Estimates, from a fitted model

For each compound: ML-estimated electron work function [eV]; ML-estimated bulk modulus [GPa]; ML-estimated formation enthalpy [eV/atom]; ML-estimated Debye temperature θ_D [K]
La0.58Ba0.42B6: 2.56, 166, -0.48, 803
CdBi2S2Br4: 5.03, 25.7, -0.71, 149
cubic Ca0.3Eu0.7 (Fm-3m, #225): 2.58, 13.3, -0.12, 133
Sc2MnO4: 4.00, 172, -3.40, 576
Lu2Ti2S7: 4.76, 66, -1.80, 290
Rb2PtC4Cl2N4: 4.69, 13.8, -0.39, 168
Co0.6Nb0.4: 4.27, 216, -0.18, 387
C5O6: 5.29, 7.4, -0.70, 222